These calculated values have been blurred a little, so none is exact

When the (Mg_{Hf}–Ba_{Hf}) defect complex in monoclinic HfO2 in P2_1/c, No. 14 is calculated with approximate HSE06 hybrid DFT (remark: the host may rearrange around Ba_Hf–Mg_Hf(0); the host may rearrange around Ba_Hf(0)), the binding energy for Ba_{Hf}^× + Mg_{Hf}^× -> (Ba_{Hf}-Mg_{Hf})^× (energy cost of separating the pair) is 1.18 eV.